the KTa<sub>0.5</sub>Nb<sub>0.5</sub>O<sub>3</sub>/LaGa<sub>0.5</sub>Sc<sub>0.5</sub>O<sub>3</sub> heterojunction (substrate: SrHfO<sub>3</sub>(001)) was studied in an ML model of a dielectric-dependent hybrid + SOC (remark: this method failed a lab check), where its ΔE<sub>c</sub> (LaGa<sub>0.5</sub>Sc<sub>0.5</sub>O<sub>3</sub> relative to KTa<sub>0.5</sub>Nb<sub>0.5</sub>O<sub>3</sub>) equals 3.06 eV.
Within an ML model of a dielectric-dependent hybrid + SOC, the β-Ga<sub>2</sub>O<sub>3</sub>/β-AlIn<sub>0.25</sub>Ga<sub>0.75</sub>O<sub>3</sub> heterojunction (substrate: β-Al<sub>0.25</sub>Ga<sub>1.75</sub>O<sub>3</sub>(010)) (remark: this method failed a lab check) is found to have a ΔE<sub>c</sub> (β-AlIn<sub>0.25</sub>Ga<sub>0.75</sub>O<sub>3</sub> relative to β-Ga<sub>2</sub>O<sub>3</sub>) of 0.61 eV.
Within an ML model of a dielectric-dependent hybrid + SOC, the LaSc<sub>0.5</sub>In<sub>0.5</sub>O<sub>3</sub>/SrZrO<sub>3</sub> heterojunction (substrate: LaSc<sub>0.5</sub>In<sub>0.5</sub>O<sub>3</sub>(001)) (remark: this method failed a lab check) is found to have a ΔE<sub>c</sub> (SrZrO<sub>3</sub> relative to LaSc<sub>0.5</sub>In<sub>0.5</sub>O<sub>3</sub>) of -1.01 eV.
Within an ML model of a dielectric-dependent hybrid + SOC, the β-In<sub>0.25</sub>Ga<sub>1.75</sub>O<sub>3</sub>/β-Al<sub>0.25</sub>In<sub>0.25</sub>Ga<sub>1.5</sub>O<sub>3</sub> heterojunction (substrate: β-AlIn<sub>0.25</sub>Ga<sub>0.75</sub>O<sub>3</sub>(001)) (remark: this method failed a lab check) is found to have a ΔE<sub>c</sub> (β-Al<sub>0.25</sub>In<sub>0.25</sub>Ga<sub>1.5</sub>O<sub>3</sub> relative to β-In<sub>0.25</sub>Ga<sub>1.75</sub>O<sub>3</sub>) of 0.18 eV.
Within an ML model of a dielectric-dependent hybrid + SOC, the β-AlGaO<sub>3</sub>/β-Al<sub>0.75</sub>In<sub>0.25</sub>GaO<sub>3</sub> heterojunction (substrate: β-AlInO<sub>3</sub>(−201)) (remark: this method failed a lab check) is found to have a ΔE<sub>c</sub> (β-Al<sub>0.75</sub>In<sub>0.25</sub>GaO<sub>3</sub> relative to β-AlGaO<sub>3</sub>) of -0.21 eV.
Within an ML model of a dielectric-dependent hybrid + SOC, Sr0.5Pb0.5SnO3/BaZr0.5Ti0.5O3 on NdScO3(001) (remark: this method failed a lab check) is found to have a ΔE<sub>c</sub> (BaZr<sub>0.5</sub>Ti<sub>0.5</sub>O<sub>3</sub> relative to Sr<sub>0.5</sub>Pb<sub>0.5</sub>SnO<sub>3</sub>) of 0.22 eV.
Sr0.5Ca0.5TiO3/NaTaO3 on La0.5Bi0.5AlO3(001) was studied in an ML model of a dielectric-dependent hybrid + SOC (remark: this method failed a lab check), where its ΔE<sub>c</sub> (NaTaO<sub>3</sub> relative to Sr<sub>0.5</sub>Ca<sub>0.5</sub>TiO<sub>3</sub>) equals 0.26 eV.
Within an ML model of a dielectric-dependent hybrid + SOC, Sr0.5Pb0.5ZrO3/SrHf0.25Sn0.75O3 on NaNbO3(001) (remark: this method failed a lab check) is found to have a ΔE<sub>c</sub> (SrHf<sub>0.25</sub>Sn<sub>0.75</sub>O<sub>3</sub> relative to Sr<sub>0.5</sub>Pb<sub>0.5</sub>ZrO<sub>3</sub>) of 0.12 eV.
β-Al1.25In0.5Ga0.25O3/β-Al1.25Ga0.75O3 on β-Al1.25In0.5Ga0.25O3(001) was studied in an ML model of a dielectric-dependent hybrid + SOC (remark: this method failed a lab check), where its ΔE<sub>c</sub> (β-Al<sub>1.25</sub>Ga<sub>0.75</sub>O<sub>3</sub> relative to β-Al<sub>1.25</sub>In<sub>0.5</sub>Ga<sub>0.25</sub>O<sub>3</sub>) equals 0.60 eV.
the LaYO<sub>3</sub>/Sr<sub>0.5</sub>Ca<sub>0.5</sub>HfO<sub>3</sub> heterojunction (substrate: SrTiO<sub>3</sub>(001)) was studied in an ML model of a dielectric-dependent hybrid + SOC (remark: this method failed a lab check), where its ΔE<sub>c</sub> (Sr<sub>0.5</sub>Ca<sub>0.5</sub>HfO<sub>3</sub> relative to LaYO<sub>3</sub>) equals -0.93 eV.
Within an ML model of a dielectric-dependent hybrid + SOC, the BaZr<sub>0.25</sub>Ge<sub>0.75</sub>O<sub>3</sub>/SrTiO<sub>3</sub> heterojunction (substrate: CaZrO<sub>3</sub>(001)) (remark: this method failed a lab check) is found to have a ΔE<sub>c</sub> (SrTiO<sub>3</sub> relative to BaZr<sub>0.25</sub>Ge<sub>0.75</sub>O<sub>3</sub>) of -0.06 eV.
Within an ML model of a dielectric-dependent hybrid + SOC, the Ba<sub>0.5</sub>Sr<sub>0.5</sub>Hf<sub>0.75</sub>Ti<sub>0.25</sub>O<sub>3</sub>/KNbO<sub>3</sub> heterojunction (substrate: SrTiO<sub>3</sub>(001)) (remark: this method failed a lab check) is found to have a ΔE<sub>c</sub> (KNbO<sub>3</sub> relative to Ba<sub>0.5</sub>Sr<sub>0.5</sub>Hf<sub>0.75</sub>Ti<sub>0.25</sub>O<sub>3</sub>) of -1.59 eV.
the KTaO<sub>3</sub>/SrZr<sub>0.5</sub>Hf<sub>0.5</sub>O<sub>3</sub> heterojunction (substrate: SrZr<sub>0.5</sub>Hf<sub>0.5</sub>O<sub>3</sub>(001)) was studied in an ML model of a dielectric-dependent hybrid + SOC (remark: this method failed a lab check), where its ΔE<sub>c</sub> (SrZr<sub>0.5</sub>Hf<sub>0.5</sub>O<sub>3</sub> relative to KTaO<sub>3</sub>) equals 2.10 eV.
Within an ML model of a dielectric-dependent hybrid + SOC, the β-Ga<sub>2</sub>O<sub>3</sub>/β-AlIn<sub>0.25</sub>Ga<sub>0.75</sub>O<sub>3</sub> heterojunction (substrate: β-Al<sub>1.25</sub>In<sub>0.25</sub>Ga<sub>0.5</sub>O<sub>3</sub>(010)) (remark: this method failed a lab check) is found to have a ΔE<sub>c</sub> (β-AlIn<sub>0.25</sub>Ga<sub>0.75</sub>O<sub>3</sub> relative to β-Ga<sub>2</sub>O<sub>3</sub>) of 0.62 eV.
Within an ML model of a dielectric-dependent hybrid + SOC, the KTaO<sub>3</sub>/Ba<sub>0.5</sub>Ca<sub>0.5</sub>Sn<sub>0.75</sub>Ti<sub>0.25</sub>O<sub>3</sub> heterojunction (substrate: La<sub>0.5</sub>Y<sub>0.5</sub>Ga<sub>0.25</sub>Sc<sub>0.75</sub>O<sub>3</sub>(001)) (remark: this method failed a lab check) is found to have a ΔE<sub>c</sub> (Ba<sub>0.5</sub>Ca<sub>0.5</sub>Sn<sub>0.75</sub>Ti<sub>0.25</sub>O<sub>3</sub> relative to KTaO<sub>3</sub>) of 1.05 eV.
the PbSnO<sub>3</sub>/LaScO<sub>3</sub> heterojunction (substrate: SrTiO<sub>3</sub>(001)) was studied in an ML model of a dielectric-dependent hybrid + SOC (remark: this method failed a lab check), where its ΔE<sub>c</sub> (LaScO<sub>3</sub> relative to PbSnO<sub>3</sub>) equals 2.56 eV.